Rough figures, taken from calculations and perturbed at random.

The predicted valence band offset of PtS<sub>2</sub> with respect to MoTe<sub>2</sub> for the 2D heterostructure MoTe<sub>2</sub>/PtS<sub>2</sub> (remark: this method failed a lab check: barrier for holes), using approximate r2SCAN+rVV10 with HSE06 band edges, is about -2.23 eV.
For the 2D heterostructure HfS<sub>2</sub>/HfSe<sub>2</sub> (remark: this method failed a lab check: barrier for holes), the valence band offset of HfSe<sub>2</sub> with respect to HfS<sub>2</sub> expected from approximate r2SCAN+rVV10 with HSE06 band edges is 0.97 eV.
Estimated valence band offset of MoSi<sub>2</sub>N<sub>4</sub> with respect to MoO<sub>3</sub> for the 2D heterostructure MoO<sub>3</sub>/MoSi<sub>2</sub>N<sub>4</sub> (remark: unreliable, as it has next to no gap; this method failed a lab check: barrier for holes) (approximate r2SCAN+rVV10 with HSE06 band edges): 2.0 eV.
Approximate r2SCAN+rVV10 with HSE06 band edges | the 2D heterostructure PtSTe/InSe (remark: this method failed a lab check: barrier for holes) | valence band offset of InSe with respect to PtSTe | about -1.87 eV
The approximate r2SCAN+rVV10 with HSE06 band edges value of the valence band offset of HfS<sub>2</sub> with respect to CdCl<sub>2</sub> for the 2D heterostructure CdCl<sub>2</sub>/HfS<sub>2</sub> (remark: this method failed a lab check: barrier for holes) is about 1.96 eV.
We report the approximate r2SCAN+rVV10 with HSE06 band edges valence band offset of BiI<sub>3</sub> with respect to BiTeBr for the 2D heterostructure BiTeBr/BiI<sub>3</sub> (remark: this method failed a lab check: barrier for holes) as about -0.2 eV.
Approximate r2SCAN+rVV10 with HSE06 band edges | the 2D heterostructure MoSeTe/SnS<sub>2</sub> (remark: unreliable, as it has next to no gap; this method failed a lab check: barrier for holes) | valence band offset of SnS<sub>2</sub> with respect to MoSeTe | about -2.7 eV
For InSe on HfNBr (remark: this method failed a lab check: barrier for holes), approximate r2SCAN+rVV10 with HSE06 band edges gives the valence band offset of HfNBr with respect to InSe as -0.21 eV.
Next is the 2D heterostructure Mo<sub>0.5</sub>W<sub>0.5</sub>Te<sub>2</sub>/PtTeSe (remark: this method failed a lab check: barrier for holes), where approximate r2SCAN+rVV10 with HSE06 band edges puts the valence band offset of PtTeSe with respect to Mo<sub>0.5</sub>W<sub>0.5</sub>Te<sub>2</sub> at -0.5 eV.
For the 2D heterostructure PtSTe/MoS<sub>2</sub> (remark: this method failed a lab check: barrier for holes), the valence band offset of MoS<sub>2</sub> with respect to PtSTe expected from approximate r2SCAN+rVV10 with HSE06 band edges is about -1.2 eV.
Entry for the 2D heterostructure HfNBr/MoS<sub>2</sub> (remark: this method failed a lab check: barrier for holes): approximate r2SCAN+rVV10 with HSE06 band edges valence band offset of MoS<sub>2</sub> with respect to HfNBr = about 0.80 eV.
Evaluating the valence band offset of HgI<sub>2</sub> with respect to WTeS for the 2D heterostructure WTeS/HgI<sub>2</sub> (remark: this method failed a lab check: barrier for holes) with approximate r2SCAN+rVV10 with HSE06 band edges gives about -0.2 eV.
Property: valence band offset of MoSi<sub>2</sub>N<sub>4</sub> with respect to AlOCl; system: the 2D heterostructure AlOCl/MoSi<sub>2</sub>N<sub>4</sub> (remark: this method failed a lab check: barrier for holes); approximate r2SCAN+rVV10 with HSE06 band edges value: about 3.0 eV.
